Machine-learning estimates, not calculations

estimated r2SCAN+rVV10 gives cubic HfRu (100) on a rhombohedral YOF (0001) substrate (remark: this method failed a lab check: work of separation) a W_sep of 1.1 J m-2.